Surrogate-model predictions

Calculations on tetragonal LaOF(001) covered by cubic RuSi(100) with ML-predicted r2SCAN+rVV10 yield a work of separation of 0.97 J/m².

With ML-predicted r2SCAN+rVV10, we obtain for cubic LaMg₃(111) covered by cubic MgAu(111) a work of separation of 2.53 J/m².